To the reader: each result here is what a machine-learned model estimates the named functional would give, not a calculation or measurement. Some random noise has been added.

Within surrogate HSE, the binding energy of the complex (isolated defects minus complex) for neutral pair from neutral constituents for vanadium at an interstitial site adjacent to Na replacing Ge in zinc-blende SiGe (F4̄3m, an ordered alloy) comes to 2.65 eV.
With exchange and correlation described by surrogate r²SCAN, the interfacial dopant segregation energy for oxygen at an interstitial site at the interface between Nb and Ge(111) (remark: an idealized interface) is about -1.30 eV.
The work of separation (relaxed, with the impurity staying on whichever surface gives the lower energy) obtained with surrogate r²SCAN for the Pd(111)/baddeleyite-structured HfO2(111) stack with 1.3e15 carbon atoms per square centimetre between the layers (remark: not checked against measurements) is 0.0 J m-2.
In surrogate r²SCAN, the dopant segregation energy (positive if the dopant prefers the semiconductor interior to every interface site) associated with carbon on the Si sublattice sitting between the ZrW2 film and the Si(110) surface (remark: an idealized interface) is -0.83 eV.
The surrogate HSE value of the binding energy (positive if they attract) (between neutral defects) for a nearest-neighbor P_Ge–Cl_Ge pair in Ge is 1.1 eV.
The predicted binding energy (positive if they attract) (between neutral defects) for Au on Ge's site next to S on Ge's site in diamond-cubic Ge (Fd-3m), using surrogate HSE, is about 1.8 eV.
Note that the surrogate r2SCAN+rVV10 work of separation (relaxed separated slabs minus the joined interface, per unit area, with the impurity on its preferred side) for the Cu(111)/LiF(110) interface after the addition of hydrogen impurities at 1.1e15 cm⁻² (remark: this method failed a lab check: a work of adhesion's change between two substrates) is 0.6 J m-2.
